Surrogate-model predictions

ML-estimated r²SCAN+rVV10 predicts that Cmcm YGe3(010) on Cmcm Pd3Te2(021) has a work of separation of 2.7 J/m^2.